Estimates, from a fitted model

Columns: ML-estimated C44 [GPa]; ML-estimated shear modulus [GPa]
Y0.9Tb0.1 = 24.7 24.2
Cu0.972Ni0.028 = 75 49.4
Al0.6Zn9.43Co2.84 = 57 55
HfGa0.7296Al0.2304 = 77 77
Nb0.21Mo0.79 = 96 110
As2DyRh2 = 58 53
Fe2Pt3O5 = 66 77
Fe67.45Ru3.55Si29 = 132 97
Cs2SrTa2Te7 = 8.1 9.6
Zr(MoSe4)2 = 18.2 16.2
Co0.7Au0.3 = 71 60
Zr0.94I0.06Se0.964 [Fm-3m, no. 225] = 58 52
AgBrCl9Eu3 = 13.2 12.4
Sm0.6La0.4Se0.7H1.6 = 43.6 46.2
Ca6EuMoO9 = 65 63
Mg0.99Mn0.01O2H2 = 21.8 36.9
Yb3PrV4O16 = 56 51
Cs2SeBr6 = 8.7 7.1
AsGaO8VY = 46.0 49.2
PF3 [Fm-3m] = 2.18 3.44
Be2SiO3.4S0.6 = 80 77
F3HgNa = 12.2 16.1
Sb6Te7 [P-3m1, no. 164] = 27.8 18.2
Mg0.43Nb0.57PbO3 = 71 58